Estimates from a network trained on simulations for possibly hypothetical materials (not calculations)

Formula; Space group; Theory; Result
BaMgCuSiTe4; P31; ML-r2SCAN; bulk modulus 33.1 GPa
AlCoSbH; P4/nmm; ML-r2SCAN; shear modulus 29.7 GPa
SNbAu; P4/nmm; ML-r2SCAN; plasma frequency 4.04 eV
(100) BCT-ZnO surface; -; ML-r²SCAN+rVV10; ionization potential 6.02 eV